# Predictions of a model fitted to DFT for known or invented materials (not calculations)

Crystal, Space group, Functional, Estimated VBM–CBM gap [eV]
trigonal Cu1 In1 O5 Ru1, No. 156, ML-r2SCAN meta-GGA, 0.06
Ag3ReO4Se, P213, ML-r2SCAN meta-GGA, 1.68
trigonal Ba1 P1 Sb1 Zn2, No. 156, ML-r2SCAN+rVV10, 0.00
tetragonal Ba1 Ta1 Te2, No. 119, ML-r2SCAN meta-GGA, 0.00